Estimated by a model fitted to DFT

Q: What does ML-HSE06 give for the Co_i defect in the first coordination shell of one Te atom in place of a host O atom in bixbyite In2O3?
A: The pair binding energy at total charge +8 is -2.88 eV.